Task: estimate the ML-r2SCAN shifted to the HSE06 gap+SOC result for CsBBr₄ (No. 63).
Answer: Abbe number 40

Q: What does ML-r2SCAN+rVV10 shifted to the HSE06 gap give for HfBr₄Cl (No. 87)?
A: The Abbe number is 7.

Q: What does ML-r2SCAN shifted to the HSE06 gap give for Ba2SrPoO6 (R-3)?
A: The Abbe number is 25.

Task: estimate the ML-r2SCAN shifted to the HSE06 gap result for Sr₂Cu(BO₃)₂ (No. 12).
Answer: Abbe number 31

Q: What does ML-r2SCAN shifted to the HSE06 gap give for Mg3H5F (P2/m)?
A: The Abbe number is 31.

Task: estimate the ML-r2SCAN+rVV10 shifted to the HSE06 gap result for Cd₂PbSe₂I₇Br (No. 139).
Answer: Abbe number 5.3

Q: What does ML-r2SCAN+rVV10 shifted to the HSE06 gap give for K₂PCl₅ (No. 107)?
A: The Abbe number is 20.

Q: What does ML-r2SCAN+rVV10 shifted to the HSE06 gap give for C8H11Cl2NPtO (P-1)?
A: The Abbe number is 24.

Task: estimate the ML-r2SCAN shifted to the HSE06 gap result for Na6ScInRh4O12 (R-3m).
Answer: Abbe number 19

Task: estimate the ML-r2SCAN shifted to the HSE06 gap result for AgPBr6 (P-31c).
Answer: Abbe number 7

Task: estimate the ML-r2SCAN+U shifted to the HSE06 gap result for Ba₃Fe₂(SeO₃)₆ (No. 14).
Answer: Abbe number 23

Q: What does ML-r2SCAN+rVV10 shifted to the HSE06 gap give for C7H8ClCuN3Se2 (P-1)?
A: The Abbe number is 12.

Task: estimate the ML-r2SCAN shifted to the HSE06 gap result for K₃La(BO₃)₂ (No. 62).
Answer: Abbe number 55

Q: What does ML-r2SCAN+rVV10 shifted to the HSE06 gap give for P₈Br₁₁N₆F₁₁ (No. 39)?
A: The Abbe number is 34.

Q: What does ML-r2SCAN shifted to the HSE06 gap give for Dy(ClO₃)₃ (No. 14)?
A: The Abbe number is 49.

Q: What does ML-r2SCAN shifted to the HSE06 gap give for Al(NO3)2F (Pmn21)?
A: The Abbe number is 44.

Q: What does ML-r2SCAN+rVV10 shifted to the HSE06 gap give for KGeBrF₂ (No. 11)?
A: The Abbe number is 20.

Task: estimate the ML-r2SCAN shifted to the HSE06 gap result for Cs₃PbMg₂F₉ (No. 164).
Answer: Abbe number 57

Task: estimate the ML-r2SCAN+rVV10 shifted to the HSE06 gap result for C₆H₁₈Cl₃InO₃S₃ (No. 2).
Answer: Abbe number 45

Task: estimate the ML-r2SCAN+rVV10 shifted to the HSE06 gap result for TlCeMnSe₃ (No. 63).
Answer: Abbe number 10

Q: What does ML-r2SCAN shifted to the HSE06 gap give for Ca₄Sb₆O₁₉ (No. 197)?
A: The Abbe number is 41.

Task: estimate the ML-r2SCAN shifted to the HSE06 gap result for Sn₂PuF₆ (No. 2).
Answer: Abbe number 11

Q: What does ML-r2SCAN shifted to the HSE06 gap give for Rb₂AsOF₅ (No. 107)?
A: The Abbe number is 78.

Q: What does ML-r2SCAN+rVV10 shifted to the HSE06 gap give for CdH29C25Br5N2 (P-421m)?
A: The Abbe number is 29.

Q: What does ML-r2SCAN shifted to the HSE06 gap give for AcInO₃ (No. 161)?
A: The Abbe number is 34.

Q: What does ML-r2SCAN shifted to the HSE06 gap give for Cs₂BrClF₈ (No. 71)?
A: The Abbe number is 37.

Task: estimate the ML-r2SCAN+rVV10 shifted to the HSE06 gap result for C₁₂H₁₅N₅O₃ (No. 2).
Answer: Abbe number 21

Q: What does ML-r2SCAN+rVV10 shifted to the HSE06 gap give for Zr(HPO₄)F₂ (No. 12)?
A: The Abbe number is 55.

Q: What does ML-r2SCAN+rVV10 shifted to the HSE06 gap give for P₁₂H₉ClN₄Re (No. 15)?
A: The Abbe number is 11.

Task: estimate the ML-r2SCAN shifted to the HSE06 gap result for NaNpO₃ (No. 62).
Answer: Abbe number 12

Task: estimate the ML-r2SCAN shifted to the HSE06 gap result for Rb₂CuHgF₆ (No. 139).
Answer: Abbe number 28

Task: estimate the ML-r2SCAN+rVV10 shifted to the HSE06 gap result for TlHgIrCl₆ (No. 149).
Answer: Abbe number 15